Machine-learning estimates for materials that may not exist (not first-principles results)

With an ML model of the study of adsorption in HSE06+D4 (starting from r2SCAN's structures), we obtain for the (100) surface of TiNb4N5 (I4/m) a ΔE_ads of O (HSE06-D4) of -1.27 eV.

With ML-BEEF-vdW, on RPBE's structures, we obtain for the (114) surface of CuAu3Al2Te2 (P-4m2) an E_ads(O) from BEEF-vdW of -0.44 eV.

With ML-RPBE, we obtain for the (021) surface of CaCu2Se4 (Cmmm) a DFT-RPBE COOH adsorption energy of 0.01 eV.

With ML-RPBE, we obtain for the (221) surface of CaY2Ga2 (P4/mbm) a N adsorption energy (RPBE) of -2.02 eV.

Calculations on the (001) surface of NiFe2V3O12 (P-1) with an ML model of the study of adsorption in HSE06+D4 (starting from r2SCAN's structures) yield a ΔE_ads of H (HSE06-D4) of -2.40 eV.

With an ML model of the study of adsorption in HSE06+D4 (starting from r2SCAN's structures), we obtain for the (001) surface of HfTa9O25 (P-1) an adsorption energy E_ads of OH calculated using HSE06 with the D4 dispersion correction of 1.27 eV.

With ML-RPBE, we obtain for the (0001) surface of Sc4SiSe3 (P-6m2) a N adsorption energy (RPBE) of -1.59 eV.

With an ML model of the study of adsorption in HSE06 (starting from r2SCAN's structures), we obtain for the (010) surface of SrNdInO4 (Pca21) an E_ads(F) from HSE06 of 0.59 eV.

Calculations on the (110) surface of MgPt2In (Fm-3m) with an ML model of the study of adsorption in HSE06 (starting from r2SCAN's structures) yield an energy of adsorption of CH3 from the Heyd–Scuseria–Ernzerhof (HSE06) functional of 0.86 eV.

Calculations on the (211) surface of MgRh2Zn2 (P4/mbm) with ML-RPBE yield an O adsorption energy (RPBE) of 0.02 eV.

Calculations on the (110) surface of WNi20Al2B6 (Fm-3m) with ML-RPBE yield an O adsorption energy (RPBE) of -0.82 eV.

Calculations on the (20-1) surface of Mo2As3P (Cm) with ML-RPBE yield a N adsorption energy (RPBE) of 0.56 eV.

With an ML model of the study of adsorption in HSE06+D4 (starting from r2SCAN's structures), we obtain for the (001) surface of In3Hf6C2Bi (C2/m) a ΔE_ads of O (HSE06-D4) of -2.35 eV.

Calculations on the (0001) surface of LaAl5Cu4SiPt (R-3m) with an ML model of the study of adsorption in HSE06 (starting from r2SCAN+rVV10's structures) yield an E_ads(S) from HSE06 of -2.17 eV.

Calculations on the (10-110) surface of Ag3Ir2Ga4In (R-3m) with an ML model of the study of adsorption in HSE06+D4 (starting from r2SCAN's structures) yield an adsorption energy E_ads of OH calculated using HSE06 with the D4 dispersion correction of -0.23 eV.

Calculations on the (1-10) surface of Li2VWO6 (P1) with ML-RPBE yield a N adsorption energy (RPBE) of 1.44 eV.

Calculations on the (301) surface of ScMg2Pd5 (I4/mmm) with ML-RPBE yield a DFT-RPBE OOH adsorption energy of 2.56 eV.

With ML-RPBE, we obtain for the (110) surface of Ru13Mg3 (Pm-3m) a H adsorption energy (RPBE) of -0.61 eV.

Calculations on the (100) surface of Ca8ZnGa2 (C2/m) with ML-RPBE yield a H adsorption energy (RPBE) of -0.64 eV.

With ML-RPBE, we obtain for the (001) surface of HfTiGe (I4/mmm) a H adsorption energy (RPBE) of -0.38 eV.

With ML-DFT (r2SCAN), we obtain for the (103) surface of SrCu2P2 (P4/nmm) a r²SCAN adsorption energy of CO of -0.81 eV.

With ML-RPBE, we obtain for the (116) surface of Sr2NiZn7 (P-4m2) a DFT-RPBE OH adsorption energy of -1.00 eV.

Calculations on the (101) surface of ScFe4Co3 (P4/mmm) with ML-DFT (r2SCAN) yield an E_ads(O) from r2SCAN of -2.03 eV.

Calculations on the (001) surface of RbCu3Si2 (C2/m) with ML-DFT (r2SCAN) yield an E_ads(O) from r2SCAN of -0.65 eV.